Surrogate-model predictions for materials that may not exist:

crystal; symmetry; theory; remark; result
LiZn2AlO4; I-42m, No. 121; ML-DFT (r2SCAN); -; bulk elastic modulus 130 GPa
Ba3SrNb2O9; P-3m1, No. 164; ML-DFT (r2SCAN); without LO-TO splitting; highest-frequency Γ mode without LO–TO splitting 816 cm-1
Ti6Pd7Al16(311); Fm-3m, No. 225; ML-DFT (r2SCAN); -; specific surface energy 1.8 J m⁻²
Ag(111) on MoC(10−10) (tungsten carbide structure); -; ML-r2SCAN+rVV10; this method failed a lab check; work of separation 2.4 J m⁻²